Surrogate-model predictions

Q: What does ML-HSE06 give for calcium on the hafnium site paired with calcium on the hafnium site in monoclinic HfO2?
A: The binding energy, neutral complex from neutral partners is 0.58 eV.